Rough figures, taken from calculations and perturbed at random

F on C's site next to P on Si's site in 4H-SiC in P63mc was studied in approximate DFT-HSE06, where its binding energy E$_b$ (F$_{\mathrm{C}}^{+2}$ + P$_{\mathrm{Si}}^{+1}$ → (F$_{\mathrm{C}}$-P$_{\mathrm{Si}}$)$^{+3}$, positive if bound) equals -0.57 eV.

Within approximate DFT-HSE06, the As-Cd pair (As$_{\mathrm{N}}$–Cd$_{\mathrm{Ga}}$) in gallium mononitride (GaN) (remark: As_N–Cd_Ga(+3) can rearrange into a lower defect; As_N–Cd_Ga can rearrange into a lower defect) is found to have a binding energy E$_b$ (As$_{\mathrm{N}}^{+1}$ + Cd$_{\mathrm{Ga}}^{+1}$ + h⁺ → (As$_{\mathrm{N}}$-Cd$_{\mathrm{Ga}}$)$^{+3}$, positive if bound) of 1.63 eV.

The Al-Ge pair (Al$_{\mathrm{Si}}$–Ge$_{\mathrm{Si}}$) in beta-trisilicon tetranitride was studied in approximate DFT-HSE06, where its binding energy E$_b$ (Al$_{\mathrm{Si}}^{0}$ + Ge$_{\mathrm{Si}}^{0}$ → (Al$_{\mathrm{Si}}$-Ge$_{\mathrm{Si}}$)$^{0}$, positive if bound) equals 0.03 eV.

Within approximate DFT-HSE06, the Sn-Sn pair (Sn$_{\mathrm{Ga}}$–Sn$_{\mathrm{Ga}}$) in beta-gallium sesquioxide is found to have a binding energy E$_b$ (E$_F$ at midgap, positive if bound) of -0.45 eV.

The Mg-Nb pair (Mg$_{\mathrm{Hf}}$–Nb$_{\mathrm{Hf}}$) in monoclinic hafnium(IV) oxide was studied in approximate DFT-HSE06, where its binding energy E$_b$ (Mg$_{\mathrm{Hf}}^{-2}$ + Nb$_{\mathrm{Hf}}^{0}$ → (Mg$_{\mathrm{Hf}}$-Nb$_{\mathrm{Hf}}$)$^{-2}$, positive if bound) equals 0.02 eV.

Nb on Zr's site next to Sc on Zr's site in monoclinic ZrO2 in P21/c was studied in approximate DFT-HSE06, where its binding energy E$_b$ (Nb$_{\mathrm{Zr}}^{+1}$ + Sc$_{\mathrm{Zr}}^{-1}$ → (Nb$_{\mathrm{Zr}}$-Sc$_{\mathrm{Zr}}$)$^{0}$, positive if bound) equals 0.51 eV.

Within approximate DFT-HSE06, the C-vacancy pair (C$_{\mathrm{P}}$–V$_{\mathrm{P}}$) in indium monophosphide (InP) is found to have a binding energy E$_b$ (C$_{\mathrm{P}}^{-1}$ + V$_{\mathrm{P}}^{+3}$ → (C$_{\mathrm{P}}$-V$_{\mathrm{P}}$)$^{+2}$, positive if bound) of 0.87 eV.

The Hf-Na pair (Hf$_{\mathrm{Si}}$–Na$_{\mathrm{i}}$) in alpha-quartz silicon(IV) oxide in P3$_2$21 was studied in approximate DFT-HSE06, where its binding energy E$_b$ (neutral defects, positive if bound) equals 0.41 eV.

The Zn-C pair (Zn$_{\mathrm{Si}}$–C$_{\mathrm{i}}$) in elemental silicon (Si) was studied in approximate DFT-HSE06 (remark: Zn_Si–C_i can rearrange into a lower defect), where its binding energy E$_b$ (Zn$_{\mathrm{Si}}^{-2}$ + C$_{\mathrm{i}}^{0}$ → (Zn$_{\mathrm{Si}}$-C$_{\mathrm{i}}$)$^{-2}$, positive if bound) equals 0.83 eV.

Within approximate DFT-HSE06, the Si-vacancy pair (Si$_{\mathrm{Hf}}$–V$_{\mathrm{O}}$) in ordered Hf$_{0.5}$Zr$_{0.5}$O$_2$ in Pc (an ordered alloy) is found to have a binding energy E$_b$ (Si$_{\mathrm{Hf}}^{0}$ + V$_{\mathrm{O}}^{+2}$ → (Si$_{\mathrm{Hf}}$-V$_{\mathrm{O}}$)$^{+2}$, positive if bound) of 1.3 eV.

The Ge-vacancy pair (Ge$_{\mathrm{La}}$–V$_{\mathrm{La}}$) in A-lanthanum sesquioxide was studied in approximate DFT-HSE06 (remark: the host may rearrange around Ge_La–v_La(+1); Ge_La–v_La can rearrange into a lower defect; the host may rearrange around v_La(0)), where its binding energy E$_b$ (Ge$_{\mathrm{La}}^{+1}$ + V$_{\mathrm{La}}^{0}$ → (Ge$_{\mathrm{La}}$-V$_{\mathrm{La}}$)$^{+1}$, positive if bound) equals 0.19 eV.

Within approximate DFT-HSE06, As on Ga's site next to B on Ga's site in zinc-blende GaAs in F-43m is found to have a binding energy E$_b$ (As$_{\mathrm{Ga}}^{0}$ + B$_{\mathrm{Ga}}^{0}$ → (As$_{\mathrm{Ga}}$-B$_{\mathrm{Ga}}$)$^{0}$, positive if bound) of 0 eV.